Estimates, from a fitted model

For each compound: ML-estimated volume modulus [GPa]; ML-estimated enthalpy of formation [eV/atom]; ML-estimated thermal conductivity [W/(m K)]
Co2 K2 O3 49 -1.43 2.75
Nb0.1S0.9La2 55 -1.35 2.80
C1 Hf1 In1 Zr1 140 -0.81 33.1
B2 Lu1 Pb1 110 -0.40 25.0
Cd1 Nb1 Ti1 Tl1 110 -0.02 16.2
Ag0.03Rb0.97O1.87 21 -1.00 1.29
Zr3Sb 100 -0.63 7.3
RbAsO3 28 -1.78 2.18